Machine-learning estimates, not calculations

[ML-r2SCAN+rVV10] P63/mmc TaS2(0001)/F-43m BeS(111)B (remark: this method failed a lab check: work of separation): work of separation W_sep = 0.69 J/m²
[ML-r2SCAN+rVV10] Pm-3m TbMg(100)/Fm-3m SrS(100) (remark: this method failed a lab check: work of separation): work of separation W_sep = 0.99 J/m²